Estimates from a network trained on simulations for real and hypothetical materials:

According to ML-HSE06, protactinium on the chromium site in Ba2CrPaS6 in P2_1/c (remark: further charges may be stable) has a (+/0) donor level above the valence band of 1.74 eV.

According to ML-r2SCAN, Ag on Zn's site in ZnO in P63mc (remark: further charges may be stable) has a (+/0) donor level above the valence band of 0.55 eV.